{"compound": "monoclinic LiPd₃F₁₁ (lithium palladium fluoride)", "space_group": "Pc, monoclinic", "method": "ML-r²SCAN", "remark": "without LO-TO splitting", "highest zone-center phonon [cm-1]": 626}